# Surrogate-model predictions for real and hypothetical materials (not first-principles results)

[ML-r2SCAN and PBEsol+U] CoZr₂S₄ (cobalt zirconium sulfide) (#8): elastic modulus c33 = 130 GPa
[ML-DFT-r2SCAN] SbO(VO4) (P212121), neutral Sb vacancy, Sb-rich: Δμ_tot = 0.97 Bohr magnetons